Learned estimates of DFT results:

| Crystal | Space group | Theory | Result |
|---|---|---|---|
| Zr2Pt2Sn | P4/mbm | ML-DFT-r2SCAN | plasma frequency ω_p 4.00 eV |
| CrGa4Pt3 | Immm | ML-DFT-r2SCAN | plasma frequency ω_p 4.06 eV |
| NbNNi2 | I4/mmm | ML-DFT-r2SCAN | plasma frequency ω_p 3.58 eV |
| Pt2HfIn | P63/mmc | ML-DFT-r2SCAN | plasma frequency ω_p 4.48 eV |
| Ba2ScIn | I4/mmm | ML-DFT-r2SCAN | plasma frequency ω_p 1.98 eV |
| Y3RuCu | Pmmn | ML-DFT-r2SCAN | plasma frequency ω_p 2.70 eV |
| Nd2Ni7AlSi3 | R-3m | ML-DFT-r2SCAN | plasma frequency ω_p 3.63 eV |
| MnCo2As | Fm-3m | ML-DFT-r2SCAN | plasma frequency ω_p 5.06 eV |
| AuCuAl2 | P4/mmm | ML-DFT-r2SCAN | plasma frequency ω_p 7.44 eV |
| LuPdAg | Pnma | ML-DFT-r2SCAN | plasma frequency ω_p 4.19 eV |
| RbYbSe2 | R-3m | ML-r2SCAN+rVV10 | plasma frequency ω_p 0.95 eV |
| Sc3RhInGa2Ge2 | Amm2 | ML-DFT-r2SCAN | plasma frequency ω_p 2.70 eV |
| GdCo2Si2 | I4/mmm | ML-r2SCAN, from the Fermi surface | average plasma frequency ω_p 3.73 eV |
| Ni2FeAl | I4/mmm | ML-DFT-r2SCAN | plasma frequency ω_p 6.29 eV |
| Co5Zn | Cmmm | ML-DFT-r2SCAN | plasma frequency ω_p 6.27 eV |
| Sm4HfZr3Zn2Ir2C5 | R3m | ML-DFT-r2SCAN | plasma frequency ω_p 2.53 eV |